Surrogate-model predictions

crystal & theory & remark & work of separation [J/m²] \\
\hline
rhombohedral Ni3Se2(10-11)/hexagonal YCuO2(11-22) & ML-estimated r²SCAN+rVV10 & this method failed a lab check: work of separation & 0.85 \\
P63/mmc La(0001) on Fd-3m LaMg2(111) & ML-estimated r²SCAN+rVV10 & - & 1.96 \\
monoclinic NbSb2(001)/tetragonal MoO2(100) & ML-estimated r²SCAN+rVV10 & - & 2.37 \\
cubic HoTe(100)/tetragonal ZrH2(101) & ML-estimated r²SCAN+rVV10 & - & 1.2 \\
orthorhombic Sr3As4(010)/hexagonal Si3N4(10-10) & ML-estimated r²SCAN+rVV10 & - & 1.81 \\
cubic Ba2MgWO6(111)/orthorhombic SiS2(100) & ML-estimated r²SCAN+rVV10 & - & 0.35 \\
tetragonal Ag2BaGeS4(100)/tetragonal Ga2Te5(100) & ML-estimated r²SCAN+rVV10 & - & 0.58 \\
zinc-blende BN(110)/orthorhombic CaTiO3(100) & ML-estimated r²SCAN+rVV10 & - & 1.05 \\
tetragonal Pt2Si(112)/tetragonal MoO2(101) & ML-estimated r²SCAN+rVV10 & - & 1.8 \\
TaN(11-20) (P-6m2)/tetragonal Ba2HfS4(001) & ML-estimated r²SCAN+rVV10 & this method failed a lab check: work of separation & 1.93 \\
cementite-type Cr3C(001)/tetragonal Nb5Si3(100) & ML-estimated r²SCAN+rVV10 & - & 5.1 \\
Re(0001) on PbO(001) (litharge structure) & ML-estimated r²SCAN+rVV10 & this method failed a lab check: a work of adhesion's change between two substrates & 0.86 \\
stannite-type Cu2CdGeTe4(001)/orthorhombic Ba5Sb4(201) & ML-estimated r²SCAN+rVV10 & - & 0.99 \\
hexagonal La(0001)/cubic GaN(100) & ML-estimated r²SCAN+rVV10 & this method failed a lab check: work of separation & 3.86 \\
monoclinic TaAs2(20-1)/orthorhombic NiGe(001) & ML-estimated r²SCAN+rVV10 & - & 1.95 \\
PuBr3-type DyCl3(001)/α-GaGeTe(0001) & ML-estimated r²SCAN+rVV10 & - & 0.14 \\
face-centered cubic Pt(100)/face-centered cubic Al(111) & ML-estimated r²SCAN+rVV10 & - & 5.31 \\
cubic Fe(110)/hexagonal NiAs(10-11) & ML-estimated r²SCAN+rVV10 & - & 3.58 \\
Pnma PtSi(100) on P63/mmc YSF(0001) & ML-estimated r²SCAN+rVV10 & this method failed a lab check: work of separation & 0.8 \\
TiAl3-type NbGa3(101)/zinc-blende BN(110) & ML-estimated r²SCAN+rVV10 & this method failed a lab check: work of separation & 1.53 \\
orthorhombic ThS2(001)/tetragonal AgYTe2(101) & ML-estimated r²SCAN+rVV10 & - & 1.08 \\
L12 Ni3Si(111)/MgCu2-type ScNi2(111) & ML-estimated r²SCAN+rVV10 & - & 4.51 \\
Cmcm ScGe2(010) on P-31m PbSb2O6(10-12) & ML-estimated r²SCAN+rVV10 & this method failed a lab check: work of separation & 2.89 \\
P63/m Ti3Se4(10-10) on P-6m2 ZrTe(10-10) & ML-estimated r²SCAN+rVV10 & - & 0.89 \\